To the reader: each result here is what a machine-learned model estimates the named functional would give, not a calculation or measurement. Some random noise has been added.

If ML-estimated HSE06 is used for Pt on the Si sublattice directly beside P at a site normally held by Ge in SiGe, ordered as zinc blende (the real alloy is random), the resulting pair binding strength (energy by which the neutral pair lies below its separate neutral constituents) is 1.6 eV.
Density functional theory with ML-estimated r2SCAN puts the bulk-to-interface segregation energy for the TiPt3/Si(111) heterointerface hosting a single Sb atom replacing Si (remark: an idealized interface) at -1.40 eV.
Within ML-estimated HSE06, the defect binding energy (pair and separate parts all uncharged, positive means bound) for a pair of adjacent defects in rhombohedral LaAlO3 comprising the Pd_i defect and a single Pt interstitial comes to 1.6 eV.
System: one Bi atom in place of a host Si atom at the interface between Zr5Si3 (Mn5Si3 type) and Si(111) (remark: an idealized interface); functional: ML-estimated r2SCAN; energy of segregation (dopant at the optimal interface site minus dopant in the semiconductor): about -0.6 eV.
Turning to one Al atom in an interstitial position directly beside the Cd_Zn substitutional defect in zinc-blende ZnSe, the ML-estimated HSE06 neutral-pair binding energy amounts to 0.9 eV.
ML-estimated r2SCAN | the Mo/Ge(110) interface with an interstitial Ni atom (remark: an idealized interface) | interface segregation energy | -2.25 eV
For reference, the ML-estimated r2SCAN relaxed work of separation (impurity left on the energetically preferred surface) for a film of Mo(110) on Sc2O3(110) (bixbyite structure) with Mg impurities at 1.0e15 cm⁻² at the interface (remark: not checked against measurements) is 1.01 J/m².
The cluster binding energy (isolated neutral vacancy and dopants minus the neutral cluster) obtained with ML-estimated HSE06 for a vacancy decorated with two P and one Sb on adjacent substitutional sites in silicon is about 5.2 eV.
Estimated pair stabilization energy (energy saved by combining two neutral defects into a neutral complex) for a complex of N substituting for O and an extra F atom between lattice sites at nearest-neighbour separation in rock-salt MgO (ML-estimated HSE06): 0.7 eV.
